ML-r2SCAN+rVV10 predicts that monoclinic PbNd2Si2S8 (Cc) has a static dielectric constant of 17.7. ML-r2SCAN+rVV10 gives monolayer WSSe (S side down) on Tl(10-10) a rigid work of separation of 0.41 J m⁻². ML-r²SCAN gives trigonal SrPbLa8Si6O26 (P3) a conduction-band effective mass of 5.7 m0. ML-r2SCAN+rVV10 with HSE06 band edges gives orthorhombic MgTi2O5(001) covered by 3C-Ag(100) (remark: this method failed a lab check) an n-type Schottky barrier height of 1.18 eV. ML-r²SCAN predicts that orthorhombic Ni3RhSi4 (Pmn21) has a formation energy from the elements of -0.54 eV per atom. an ML model of a dielectric-dependent hybrid with spin–orbit coupling gives the β-Al0.5In0.5GaO3/β-Al0.75In0.25GaO3 heterojunction on a (−201) β-Ga2O3 substrate (remark: this method failed a lab check) a valence band lineup (first layer measured from the second layer) of 0.36 eV. ML-DD-r2SCANH predicts that monoclinic Ba2MnO3 (C2/c) has a predicted energy band gap of 4.17 eV. ML-r2SCAN+rVV10 gives two-layer RhTeCl (remark: this method failed a lab check) a separation energy per unit area of 0.290 J m⁻².